Machine-learning estimates, not calculations

| Compound | Theory | Remark | Work of separation [J/m²] |
|---|---|---|---|
| In(101) deposited on Mg-ended KMgF3(001) (cubic perovskite type) | estimated r2SCAN+rVV10 | this method failed a lab check: a work of adhesion's change between two substrates | 0.31 |
| cubic K2PdCl6(111) on a hexagonal CaAgP(0001) substrate | estimated r2SCAN+rVV10 | - | 1.45 |
| hexagonal Dy(0001) on an α-Ta(111) substrate | estimated r2SCAN+rVV10 | - | 3.45 |
| trigonal ZrTe2(0001) on a hexagonal ScB2(0001) substrate | estimated r2SCAN+rVV10 | - | 1.72 |
| δ-Ni2Si(100) on a cubic C(110) substrate | estimated r2SCAN+rVV10 | this method failed a lab check: work of separation | 4.21 |
| hexagonal AlN(10-10) on an orthorhombic Ag2SO4(111) substrate | estimated r2SCAN+rVV10 | - | 1.71 |
| L12 Ni3Si(100) on a cubic LiI(100) substrate | estimated r2SCAN+rVV10 | this method failed a lab check: work of separation | 0.95 |
| fcc Pt(111) on a vacancy-ordered double perovskite Cs2ZrCl6(110) substrate | estimated r2SCAN+rVV10 | this method failed a lab check: work of separation | 0.43 |
| cubic TiRu(111) on a cubic MgS(100) substrate | estimated r2SCAN+rVV10 | this method failed a lab check: work of separation | 1.91 |
| A15 Nb3Au(100) on a tetragonal TiAl3(112) substrate | estimated r2SCAN+rVV10 | - | 4.04 |
| cubic YPt3(111) on a cubic Laves phase ScNi2(100) substrate | estimated r2SCAN+rVV10 | - | 3.73 |
| cubic YB6(111) on a trigonal MgAl2C2(0001) substrate | estimated r2SCAN+rVV10 | this method failed a lab check: work of separation | 1.5 |
| Pm-3m VRh3(100) on Cmcm CrB(021) | estimated r2SCAN+rVV10 | - | 7.3 |
| hexagonal Hf3Al3C5(0001) on a fcc Pt(100) substrate | estimated r2SCAN+rVV10 | - | 5.17 |
| Pm-3n V3Si(111) on P63/mmc C(0001) | estimated r2SCAN+rVV10 | - | 1.41 |
| tetragonal Bi2O2Te(112) on a tetragonal PbClF(001) substrate | estimated r2SCAN+rVV10 | - | 0.28 |
| Fm-3m LaS(100) on P63/mmc Os(10-11) | estimated r2SCAN+rVV10 | - | 2.52 |
| γ-AgI(110) on an orthorhombic LiC(101) substrate | estimated r2SCAN+rVV10 | - | 0.35 |
| cubic Ir(100) on a hexagonal SrP(10-10) substrate | estimated r2SCAN+rVV10 | this method failed a lab check: work of separation | 3.31 |
| cubic ZrRh3(100) on a cubic Pd13Te3(100) substrate | estimated r2SCAN+rVV10 | - | 3.92 |
| Pm-3m YAg(110) on Fd-3m HfMo2(111) | estimated r2SCAN+rVV10 | - | 3.42 |
| Fm-3m Na2Se(110) on P63mc CdS(11-20) | estimated r2SCAN+rVV10 | - | 0.45 |
| cubic LaB6(111) on a tetragonal Sr2Nb5O9(001) substrate | estimated r2SCAN+rVV10 | - | 1.02 |
| β-Mo2N(100) on a MoSi2-type OsAl2(101) substrate | estimated r2SCAN+rVV10 | this method failed a lab check: work of separation | 3.14 |
| orthorhombic ScSi(010) on a rhombohedral MoB2(10-14) substrate | estimated r2SCAN+rVV10 | - | 2.51 |
| orthorhombic Sr2In2O5(100) on a tetragonal AlInAs2(001) [zincblende (100)] substrate | estimated r2SCAN+rVV10 | - | 2.78 |
| CuAu(101) on Ta2O5(100) (B-type pentoxide structure) | estimated r2SCAN+rVV10 | this method failed a lab check: a work of adhesion's change between two substrates | 0.82 |
| cubic SrTl(110) on a tetragonal AgAlSe2(101) substrate | estimated r2SCAN+rVV10 | this method failed a lab check: work of separation | 1.13 |
| fluorite-type DyH2(111) on a cubic PdCu3(100) substrate | estimated r2SCAN+rVV10 | - | 2.47 |
| monoclinic NbAs2(10-1) on a zircon-type HfSiO4(101) substrate | estimated r2SCAN+rVV10 | this method failed a lab check: work of separation | 0.65 |
| Zn(0001) deposited on LaOCl(001) (matlockite type) | estimated r2SCAN+rVV10 | this method failed a lab check: a work of adhesion's change between two substrates | 0.34 |
| Pnma NiGe(011) on Cmcm CrB(111) | estimated r2SCAN+rVV10 | - | 2.93 |